A fitted model's guesses for real and hypothetical materials

## palladium in Fm-3m, dilute Pt dopant
ML-r2SCAN results
solution energy referenced to the solute's elemental chemical potential: -0.10 eV

## GaP<sub>0.5</sub>Sb<sub>0.5</sub>/Al<sub>0.625</sub>Ga<sub>0.375</sub>P heterojunction, strained to AlP (001)
ML-HSE06 + SOC results
remark: this method failed a lab check
E<sub>c</sub>(Al<sub>0.625</sub>Ga<sub>0.375</sub>P) - E<sub>c</sub>(GaP<sub>0.5</sub>Sb<sub>0.5</sub>): -0.09 eV

## Sc2ZrN3 in P2/m, (111) surface
ML-r2SCAN+rVV10 results
WF: 2.19 eV

## amorphous Nb6Te70Ag18S6
ML-r2SCAN+rVV10 results
remark: a learned potential made the glass
density: 6.27 g/cm3

## KH(100) with a fcc Co(100) overlayer
ML-r2SCAN+rVV10 with HSE06 band edges results
remark: this method failed a lab check
Schottky barrier height for electrons: 0.58 eV

## AlSb/InP on GaSb(001)
ML-HSE06 + SOC results
remark: this method failed a lab check
E<sub>v</sub>(AlSb) - E<sub>v</sub>(InP): 0.44 eV

## In<sub>0.3125</sub>Ga<sub>0.6875</sub>P<sub>0.4375</sub>Sb<sub>0.5625</sub>/Al<sub>0.375</sub>Ga<sub>0.625</sub>As<sub>0.9375</sub>Sb<sub>0.0625</sub> heterojunction, strained to InP (001)
ML-HSE06 + SOC results
remark: this method failed a lab check
E<sub>v</sub>(In<sub>0.3125</sub>Ga<sub>0.6875</sub>P<sub>0.4375</sub>Sb<sub>0.5625</sub>) - E<sub>v</sub>(Al<sub>0.375</sub>Ga<sub>0.625</sub>As<sub>0.9375</sub>Sb<sub>0.0625</sub>): 0.37 eV

## Li2 O1 Ti4 in Fd-3m
ML-r2SCAN results
orientation-averaged linear expansion coefficient α(300 K): 11.5 10⁻⁶/K

## Ca3 Ga3 Ir3 Ni5 Ti3 in I-4m2
ML-r2SCAN results
plasma frequency: 2.28 eV

## TiNi<sub>2</sub>Ga/ZnO(000-1) contact
ML-r2SCAN with HSE06 band edges results
remark: this method failed a lab check
Schottky barrier height for electrons: 0.19 eV

## C1 Mn3 Ni1 Sn1 Zn7 in Cmc2<sub>1</sub>
ML-r2SCAN results
predicted band gap E<sub>g</sub>: 0.00 eV

## Al4 Ir1 La2 Pt1 in Amm2
ML-r2SCAN results
predicted band gap E<sub>g</sub>: 0.00 eV

## MgCdSi2P4 in I-4
ML-r2SCAN results
κ<sub>L</sub> (avg., isotopically pure, 300 K, r2SCAN-BTE): 14.1 W/(m·K)

## Cu24 Ge7 Se1 in Imm2
ML-r2SCAN results
shear modulus: 45.9 GPa

## a-As–Sb–Te–S (18 at.% As, 15 at.% Sb, 53 at.% Te and 14 at.% S)
ML-r2SCAN+D3 results
remark: a learned potential made the glass
per-atom formation energy: 0.03 eV/atom

## Ca12 Ga1 N8 S3 Sc1 in I-42d, temperature: 300
ML-r2SCAN results
κ<sub>L</sub> (avg., isotopically pure, 300 K, r2SCAN-BTE): 2.74 W/(m·K)

## Co1 Li3 O5 Pt1 in C2/m
ML-r2SCAN+U results
electron effective mass m*: 2.35 m₀

## In2Al3Sb5 in C2
ML-r2SCANh results
remark: without LO-TO splitting
maximum zone-center phonon frequency (no LO-TO splitting): 318 cm⁻¹

## interface between CuPd(110) and Ta<sub>2</sub>C(01−11)
ML-r2SCAN+rVV10 results
remark: this method failed a lab check
work of separation W<sub>sep</sub>: 3.81 J m⁻²

## P63/m Nb3Se4(10-10) on Pa-3 MgTe2(110)
ML-r2SCAN+rVV10 with HSE06 band edges results
remark: this method failed a lab check
Schottky barrier height for electrons: 0.67 eV

## Hf1 Rh1 Ti1 in P4/nmm
ML-r2SCAN results
predicted band gap E<sub>g</sub>: 0.00 eV

## Ba1 Ga1 Mg2 Zn1 in P4/mmm
ML-r2SCAN results
bulk modulus B: 37.5 GPa

## Mg3 Ni1 V2 Zr3 in P4/mmm
ML-r2SCAN results
bulk modulus B: 78 GPa

## Li5AgO4 in C2/m
ML-r2SCAN results
shear modulus: 42.8 GPa

## Br6 Ge2 Mg1 in C2/m
ML-r2SCAN+rVV10 results
electron effective mass m*: 0.51 m₀

## Mo(Ni) alloy at 750 K
ML-r2SCAN results
Gibbs free energy of grain boundary segregation: -1.20 eV

## Pd3 Sn1 Te1 in R-3m
ML-r2SCAN+rVV10 results
shear modulus: 25.6 GPa

## W3Au on amorphous HfO2
ML-r2SCAN results
remark: a learned potential made the glass; this method failed a lab check
Φ<sub>m</sub>,eff: 4.15 eV

## a-Bi<sub>0.66</sub>Hf<sub>0.19</sub>Si<sub>0.15</sub>O<sub>x</sub>
ML-r2SCAN results
remark: a learned potential made the glass
dielectric constant κ (static): 22.0

## Mo3Ge on ZnTe(110)
ML-r2SCAN with HSE06 band edges results
remark: this method failed a lab check
Schottky barrier height for electrons: 1.10 eV

## As in Im-3m, dilute Si solute
ML-r2SCAN results
solution energy referenced to the solute's elemental chemical potential: 0.07 eV

## Gd2AsBr2 in P-3m1
ML-HSE06 results
predicted band gap E<sub>g</sub>: 0.00 eV